# Neural-network predictions for possibly hypothetical materials (not calculations)

ML-r2SCAN+U and HSE06 predicts that LiTiO3 in P1 has an ε_inf of 4.2. ML-r2SCAN+rVV10 with HSE06 band edges gives the Hᵢ defect in TiSnO₃ in P2₁/m, monoclinic (remark: further charges may be stable) a (0/+1) donor level above the valence band of 2.1 eV. ML-HSE06 + spin-orbit coupling gives Si0.0625Ge0.9375/Si on Si0.75Ge0.25(001) (remark: this method failed a lab check) a barrier height for electrons going from Si₀.₀₆₂₅Ge₀.₉₃₇₅ to Si of -0.5 eV. ML-r2SCAN+rVV10 gives Pb₂₆BeS₂₇(112) in I4/mmm, tetragonal a surface formation energy of 0.4 J/m^2. ML-r²SCAN predicts that the (20-21) surface of TiAuIn in P63/mmc has a work function of 4.3 eV. ML-r²SCAN gives Pb₄Zr₂Ta₂O₁₃ in P1, triclinic an estimated energy gap of 2.8 eV. ML-DD-RSH-CAM predicts that Ca₂AlNbO₆ in P1̄, triclinic has an estimated energy gap of 6.2 eV. ML-r²SCAN gives MgPt₃B₂ in P6₂22, hexagonal an estimated energy gap of 0.0 eV. ML-r²SCAN gives RaSr₅O₆ in C2/m, monoclinic a clamped-ion permittivity ε∞ computed with the r2SCAN functional of 3.6. ML-r²SCAN predicts that TbSc₆Nb₂Se₅S in R3̄m, rhombohedral (remark: 4f levels left out) has an estimated energy gap of 0.0 eV. ML-r2SCAN with HSE06 band edges gives the interface between Sc₃RuC₄ and ZnSe(110) (remark: this method failed a lab check) an n-type Schottky barrier of 0.4 eV. ML-r²SCAN predicts that Zn₄Ru₅In in Cm, monoclinic has an E_f of 0.0 eV atom⁻¹. ML-HSE predicts that MgMoS₄ in Cmme, orthorhombic has an estimated energy gap of 1.2 eV. ML-r2SCAN+rVV10 gives C9H11N3O4 in P21 an ε(0) of 4.2. ML-HSE predicts that BaNdCuO₂(BO₃) in P4bm, tetragonal (remark: 4f levels left out) has an estimated energy gap of 2.8 eV. ML-GGA-PBEsol predicts that Zr₂CuAl(102) in P4/mmm, tetragonal has a work function of 4.1 eV.